rhombohedral Sc2GeS in R-3m was studied in ML-HSE06, where its predicted band gap equals 0.00 eV.

monoclinic Sn3Dy7K7Se19 in Pm (300 K) was studied in ML-r2SCAN+rVV10, where its isotopically pure lattice thermal conductivity equals 0.74 W/(m K).

Within ML-r2SCAN, from the Fermi surface, rhombohedral CaCl3 in R-3c is found to have a mean plasma frequency of 1.78 eV.

amorphous La48Ti32Fe20 oxide was studied in ML-r2SCAN+rVV10 (remark: a learned potential made the glass), where its Young's modulus equals 90 GPa.